ML estimates (not calculations).

With ML-r²SCAN+rVV10, we obtain for BeIBr in C2/m a m_h of 1.8 m_0. With ML-r²SCAN+rVV10, we obtain for ordered Cd0.5Hg0.5Cl2 in R-3m a m_h of 2.6 m_0.